Machine-learned estimates follow: all values approximate what the named method would give, and none is a calculation or measurement. Some random noise has been added.

The ML-estimated HSE06 number for the binding energy (drop in energy from two distant neutral defects to one neutral pair) of the Zn adatom and one B atom adsorbed on the sheet in adjacent positions in the monolayer WSe2 lattice is 1.31 eV.
Property: neutral binding energy (referenced to the two isolated neutral defects, positive if pairing is favoured); system: Re occupying one Sr site paired with a single W atom replacing Ti at nearest-neighbour distance in tetragonal SrTiO3; ML-estimated HSE06 value: about 2.2 eV.
For Au on the Ga sublattice and Bi at a site normally held by O side by side in β-Ga2O3, the defect-pair binding energy (all species neutral, positive for attraction) expected from ML-estimated HSE06 is 2.6 eV.
ML-estimated HSE06 | the nearest-neighbour pair of the vanadium interstitial and substitutional Br on the Te site in CdTe | binding energy (energy released when two neutral defects form a neutral pair) | 0.10 eV
Note that the ML-estimated HSE06 binding energy (separated minus paired, all defects neutral) for a complex of Pd on the Ga sublattice and an interstitial H atom at nearest-neighbour separation in InGaAs2 (P-4m2) is about 0.9 eV.
For the binding energy (drop in energy from two distant neutral defects to one neutral pair) of a single Au atom replacing N immediately neighbouring F at an interstitial site in Si2N2O (Cmc21), ML-estimated HSE06 yields 2.84 eV.
When the Sb-on-Ga substitution in the first coordination shell of Mn at an interstitial site in crystalline InGaZnO4, with Ga and Zn ordered in rows is treated with ML-estimated HSE06, the pair binding strength (energy by which the neutral pair lies below its separate neutral constituents) is 0.4 eV.
The entry for a single Cr atom replacing Al in the first coordination shell of a single Be atom replacing Al in AlAs (F-43m) (remark: all defects neutral) records the ML-estimated HSE06 defect-pair binding energy as about 0.28 eV.
For the complex binding energy (sum of the two neutral formation energies minus that of the neutral pair) of the 1NN complex of the Pt_Si substitutional defect with the Ta_i defect in 4H-SiC, ML-estimated HSE06 yields 4.9 eV.
Entry for the centre in MoS2 (P63/mmc) resulting from the capture of an interstitial Pd atom by the Mo monovacancy: ML-estimated HSE06 binding energy (energy released when two neutral defects form a neutral pair) = 3.2 eV.
Applied to the nearest-neighbour pair of the Bi-on-Be substitution and Cu on the Be sublattice in BeO (P63mc), ML-estimated HSE06 gives the pairing energy (isolated neutral defects minus neutral pair, positive if bound) as 6.8 eV.
According to ML-estimated HSE06, the pair binding energy (neutral charge states, negative if unbound) for an extra Mo atom between lattice sites directly beside As on the Hf sublattice in HfSiO4 equals 3.9 eV.
Going by ML-estimated HSE06, the pair binding strength (energy by which the neutral pair lies below its separate neutral constituents) for the 1NN complex of the Pd_N substitutional defect with the Fe_i defect in Si2N2O should be 3.37 eV.
Density functional theory with ML-estimated HSE06 puts the defect-defect binding energy for a pair of adjacent defects in Cu2O (Pn-3m) comprising one Ni atom in place of a host Cu atom and the Ca-on-Cu substitution (remark: all defects neutral) at 0.7 eV.
In the ML-estimated HSE06 description of Cl substituting for O and substitutional Ca on the Ce site side by side in fluorite CeO2, the neutral-pair binding energy is 3.66 eV.
ML-estimated HSE06 predicts the defect-pair binding energy for the 1NN complex of one W atom in an interstitial position with a single F atom replacing As in AlAs (remark: all defects neutral) to be about 2.1 eV.
For a pair of adjacent defects in ZnO comprising one Cl atom in place of a host O atom and interstitial Ru, we find the ML-estimated HSE06 association energy (energy released on pairing, with all species neutral) to be -0.12 eV.
This section concerns the nearest-neighbour pair of Sb on the Ga sublattice and one Ag atom in place of a host Ga atom in GaAs (remark: all defects neutral), whose defect-pair binding energy in ML-estimated HSE06 is about 1.9 eV.
